ML estimates

ML-DFT (r2SCAN) gives Zr₂AuPd₃ (space group #69) a predicted VBM–CBM gap of 0.00 eV.

ML-r2SCAN+rVV10 predicts that Ca₂IrZn (space group #160) has a predicted VBM–CBM gap of 0.00 eV.